ML-HSE06 gives Dy on Fe's site in FeTe in R3m (remark: further charges may be stable; 4f levels left out) an E(+1/0) - E_VBM of 0.8 eV.